Surrogate-model predictions

| Crystal | Symmetry | Case | Method | Remark | Result |
|---|---|---|---|---|---|
| ordered Hf₀.₅Zr₀.₅O₂ | No. 7 | pair made of a B atom occupying a Hf lattice site and a Mg atom occupying a Zr lattice site (BHf–MgZr), atomically ordered alloy | surrogate HSE06 | - | binding energy (B_Hf⁻ + Mg_Zr²⁻ ⇌ (B_Hf-Mg_Zr)³⁻, energy released on pairing) 0.06 eV |
| β-CSi | - | pair made of a N atom occupying a C lattice site and a Be interstitial defect (N_C–Beᵢ) | ML-predicted HSE06 | - | binding energy (neutral defects, energy released on pairing) 0.33 eV |
| quartz-type GeO₂ | - | pair made of an Al atom occupying a Ge lattice site and a Cu interstitial defect (Al_Ge–Cuᵢ) | ML-predicted HSE06 | - | binding energy (E_F = E_v + E_g/2, energy released on pairing) 1.16 eV |
| m-O₂Zr | - | pair made of an In atom occupying a Zr lattice site and a H interstitial defect (In_Zr–Hᵢ) | ML-HSE06 | - | binding energy (In_Zr⁻ + Hᵢ⁺ ⇌ (In_Zr-Hᵢ)⁰, energy released on pairing) 0.46 eV |
| α-quartz O₂Si | - | pair made of an As atom occupying an O lattice site and a Si self-interstitial (As_O–Siᵢ) | ML-estimated HSE06 | - | binding energy (As_O⁺ + Siᵢ²⁺ ⇌ (As_O-Siᵢ)³⁺, energy released on pairing) 0.44 eV |
| β-Ga₂O₃ | No. 12 | pair made of a Lu atom occupying a Ga lattice site and a N atom occupying an O lattice site (LuGa–NO) | surrogate HSE06 | shallow levels aren't counted | (+/0) defect level above the top of the valence band 1.74 eV |
| monoclinic HfO₂ | - | pair made of a Se atom occupying an O lattice site and a Ni interstitial defect (Se_O–Niᵢ) | surrogate HSE06 | shallow levels aren't counted | (4+/2+) defect level below the bottom of the conduction band 4.34 eV |
| C | No. 227 | pair made of a B substitutional and a Si substitutional (BC–SiC) | surrogate HSE06 | - | binding energy (neutral defects, energy released on pairing) 0.29 eV |
| wurtzite BeO | - | pair made of a Si atom occupying a Be lattice site and a Si atom occupying a Be lattice site (SiBe–SiBe) | estimated HSE06 | shallow levels aren't counted | (2-/4-) defect level above the top of the valence band 9.06 eV |
| diamond-cubic Ge | No. 227 | pair made of a Cr interstitial defect and a Ni interstitial defect (Crᵢ–Niᵢ) | ML-predicted HSE06 | shallow levels aren't counted | (2+/+) defect level above the top of the valence band 0 eV |
| Si-I | - | pair made of a Zn substitutional and a Na interstitial defect (Zn_Si–Naᵢ) | estimated HSE06 | - | binding energy (n-type limit, E_F = E_c, energy released on pairing) 1.12 eV |
| alpha-Al₂O₃ | - | pair made of a Li atom occupying an Al lattice site and a Mg atom occupying an Al lattice site (LiAl–MgAl) | estimated HSE06 | shallow levels aren't counted | (2-/3-) defect level above the top of the valence band 2.32 eV |